Estimated by a model fitted to DFT

formula; space group; system; method; migration barrier [eV]
zinc-blende AsGa; F-43m; diffusion of arsenic-site sulfur via arsenic vacancies, q=0; ML-predicted r2SCAN; 2.54
rock-salt MgO; Fm-3m; nitrogen hopping between interstitial positions, q=-3; surrogate r2SCAN; 1.82
WS2; P63/mmc; Cl migration by the interstitial mechanism, bulk 2H, charge -1; ML-predicted r2SCAN; 0.77
YOF; R-3m; N migration by the interstitial mechanism, rhombohedral, charge +3; surrogate r2SCAN; 1.17
In2O3; Ia-3; P migration by the interstitial mechanism, bixbyite, charge -1; ML-predicted HSE06; 1.77
GaN; P63mc; I migration by the interstitial mechanism, wurtzite, charge +1; ML-predicted r2SCAN; 1.13
polar orthorhombic HfO2; Pca2_1; ruthenium hopping between interstitial positions, q=+1; ML-r2SCAN; 2.46
Al2O3; R-3c; Ge migration by the interstitial mechanism, corundum, charge +2; ML-predicted r2SCAN; 2.51
Y3Al5O12; Ia-3d; As migration by the interstitial mechanism, garnet, charge +3; ML-r2SCAN; 1.28
SiC; F-43m; N migration by the vacancy mechanism, 3C, on Si's site, paired with a vacancy of Si, charge -1; ML-predicted HSE06; 6.57
rock-salt NTi; Fm-3m; diffusion of nitrogen-site silicon via nitrogen vacancies; surrogate r2SCAN; 4.03
tetragonal O2Zr; P4_2/nmc; ruthenium hopping between interstitial positions, q=+2; ML-HSE06; 2.94